# Predictions of a model fitted to DFT for possibly hypothetical materials (not simulated directly)

ML-r²SCAN+rVV10 predicts that rhombohedral Te$_6$Rh$_{20}$Se$_5$S$_9$ [R3m] has a formation energy per atom of -0.46 eV per atom.
ML-r²SCAN+rVV10 predicts that Nb$_2$CS$_2$/1L-ZrNCl has an unrelaxed work of adhesion of 0.25 J/m².
ML-r²SCAN predicts that tetragonal In$_3$Bi [P4/mmm] (remark: without LO-TO splitting) has an ω$_{max}$(Γ) of 118 cm-1.
an ML model of a dielectric-dependent hybrid with spin–orbit coupling gives LaGa$_{0.75}$Sc$_{0.25}$O$_3$/LaAl$_{0.25}$Sc$_{0.75}$O$_3$, strained to K$_{0.5}$Na$_{0.5}$TaO$_3$ (001) (remark: this method failed a lab check) an electron barrier from LaGa$_{0.75}$Sc$_{0.25}$O$_3$ into LaAl$_{0.25}$Sc$_{0.75}$O$_3$ of -0.09 eV.
ML-HSE06 gives Ba2Ge2F7 [P-1] a predicted band gap of 2.38 eV.
ML-r²SCAN predicts that the (100) surface of Ba3NbSi18WC2 [Pmc21] has a surface energy γ of 1.06 J/m².
ML-r²SCAN predicts that hexagonal Y$_6$In$_5$Bi [P6$_3$/m] has a Drude plasma frequency of 2.54 eV.
ML-HSE06 with spin–orbit coupling gives InAsP (P content 6.25%)/AlAsSb (Sb content 50%), strained to InP (001) (remark: this method failed a lab check) a hole barrier from InAs$_{0.9375}$P$_{0.0625}$ into AlAs$_{0.5}$Sb$_{0.5}$ of 0.15 eV.
an ML model of the study of a defect (r²SCAN, against HSE06's band edges) gives P$_{i}$ in monoclinic CaSiO$_3$ [C2/c] (remark: further charges may be stable) a defect formation energy (DFE) with E$_F$ at the center of the band gap, under defect-favoring growth conditions of 3.71 eV.
ML-r²SCAN+rVV10 with HSE06 band edges gives hexagonal Co(0001)/PbZrO$_3$(001) (remark: this method failed a lab check) an n-type barrier height of 1.00 eV.
ML-r²SCAN with HSE06 band edges gives a CaAg/SiGe(001) Schottky contact (remark: this method failed a lab check) an n-type barrier height of 0.35 eV.
ML-r²SCAN predicts that a-Si–Al–Ti–Zr–O (17 at.% Si, 8.3 at.% Al, 8.3 at.% Ti, 1 at.% Zr and 65.3 at.% O) (remark: a learned potential made the glass) has a low-frequency dielectric constant of 7.23.
ML-r²SCAN+rVV10 gives the Pt(111)/LiI(100) interface (remark: this method failed a lab check) a work of separation per unit area of 0.84 J/m².
ML-HSE06 gives NaB3H4Br4 [Cmcm] a predicted band gap of 5.77 eV.
ML-r²SCAN on a learned potential's paths gives molybdenum vacancy migration in rhombohedral Sn$_2$Mo$_7$Pd$_4$Au [R$\bar{3}$m] (path: the easiest) a diffusion barrier of 1.83 eV.
ML-r²SCAN predicts that cubic La$_4$RhTe$_3$ [Pm$\bar{3}$m] has an electrical resistivity at 300 K of 79 μΩ·cm.
ML-HSE06 gives tetragonal Rb$_2$Ge$_2$Se$_5$ [I$\bar{4}$2m] a predicted band gap of 2.66 eV.
ML-r²SCAN with HSE06 band edges gives Va$_{O}$ in triclinic K$_5$Li$_3$Mo$_4$O$_{16}$ [P1] (Δμ at the growth limit of lowest defect ΔH$_f$) (remark: further charges may be stable) a defect formation enthalpy with the Fermi energy at midgap of 0.36 eV.
ML-r²SCAN predicts that Co2La3Ge3 [Pbam] has a formation energy per atom of -0.63 eV per atom.
ML-r²SCAN predicts that a VSb$_2$/InAs(001) Schottky contact has a specific interfacial energy of 0.71 J/m².
ML-r²SCAN predicts that Ba2Y4Mg7Zn6 [P4/n] has a formation energy per atom of -0.18 eV per atom.
ML-r²SCAN+rVV10 predicts that triclinic C$_{12}$H$_{12}$Br$_4$MgN$_2$ [P$\bar{1}$] has a conduction-band effective mass of 7.0 mₑ.
ML-r²SCAN gives PdSnS4 [P2/m] a predicted band gap of 0.62 eV.
ML-r²SCAN+rVV10 predicts that monoclinic NiSb$_8$Te$_2$Au$_6$ [C2/c] has a bulk modulus of 80 GPa.
ML-r²SCAN+rVV10 gives the (110) surface of Li2PtI6 [Fm-3m] (from the bulk band edges) an ionisation energy of 6.26 eV.
ML-r²SCAN predicts that the (100) surface of tetragonal MnO [P4$_2$/mnm] has an ionisation energy of 4.13 eV.
ML-r²SCAN, quasi-harmonic to first order predicts that SrCa6Ag2 [C2/m] has a mean linear thermal expansion coefficient at 300 K from r2SCAN of 18.9 ×10⁻⁶ K⁻¹.
ML-r²SCAN with HSE06's shift gives a-La–Zr–Si–Mg–O (15.6 at.% La, 8.7 at.% Zr, 7.6 at.% Si, 6.1 at.% Mg and 62 at.% O) (remark: a learned potential made the glass; this method failed a lab check) a predicted band gap energy by the Tauc method of 5.53 eV.
ML-r²SCAN with HSE06 band edges gives Ba$_{i}$ in monoclinic BaCO$_3$ [C2/m] (Δμ at the growth limit of lowest defect ΔH$_f$) (remark: further charges may be stable) a defect formation enthalpy with the Fermi energy at midgap of 3.83 eV.
ML-r²SCAN+rVV10 predicts that the (100) surface of orthorhombic La$_3$InS$_6$ [Cmc2$_1$] has a surface energy γ of 0.80 J/m².
ML-r²SCAN predicts that a-Sn–In–Si–Hf–O (12.3 at.% Sn, 10.9 at.% In, 6.3 at.% Si, 5.6 at.% Hf and 64.9 at.% O) (remark: a learned potential made the glass) has a low-frequency dielectric constant of 13.6.
ML-r²SCAN gives cubic CsLiCrO$_4$ [F$\bar{4}$3m] a bulk modulus of 36.7 GPa.